GaSr₂Zn₅ in Cmcm, No. 63 by ML-r2SCAN => heat of formation -0.28 eV per atom
AsO₃Sb in P2₁/c, No. 14 by ML-r2SCAN+D4 => static k value 9.4
(100) Ca₄N₄Si surface in P2₁/c, No. 14, from the bulk band edges by ML-HSE06 => VBM depth below vacuum 3.01 eV
Sc3Si2S8I in C2/c, (40-1) surface by ML-r2SCAN => VBM depth below vacuum 6.53 eV
cubic ZnSe(100)/cubic GaP(111)B, fit 2 by ML-r2SCAN+rVV10 (remark: this method failed a lab check) => work of interfacial separation 2.26 J/m²
CaGeTe₂ in P4/mmm, No. 123, for T = 300 K by ML-r2SCAN => lattice thermal conductivity κ_l in the absence of isotopic disorder 2.24 W m⁻¹ K⁻¹
Rh₅Sc₄Te in P4₂/mcm, No. 132 by ML-PBEsol => G 45.5 GPa
rock-salt TbAs(100)/tetragonal Ni₃P(110) by ML-r2SCAN+rVV10 (remark: this method failed a lab check) => work of interfacial separation 1.78 J/m²
HfSi on amorphous Al2O3 with 2 O/nm² between them by ML-r2SCAN (remark: a learned potential made the glass; this method failed a lab check) => effective workfunction Φ_eff 3.97 eV
Mo₄O₁₉Sr₇ in C2/m, No. 12 by ML-HSE06 => predicted energy gap 3.30 eV
(100) Be₄HgTe₅ surface in I-4m2, No. 119, from the bulk band edges by ML-HSE06 => VBM depth below vacuum 5.25 eV
a-Ge₃₄As₁₄Sb₁₀S₄₂ by ML-r2SCAN+D3 (remark: a learned potential made the glass) => energy of formation -0.10 eV per atom
Hf(0001) contact to 1L-ZrNCl by ML-r2SCAN+rVV10 => work of adhesion W_adh for rigid separation 1.07 J/m²
YScCuGa in P-3m1 by ML-r2SCAN => free-carrier plasma frequency 2.63 eV
(001) BeIr₆Mg₄Zn surface in P4mm, No. 99 by ML-r2SCAN => surface energy 1.83 J/m²
PbSi3 on amorphous SiO2 by ML-r2SCAN (remark: a learned potential made the glass) => work of adhesion W_ad for rigid separation 0.32 J/m²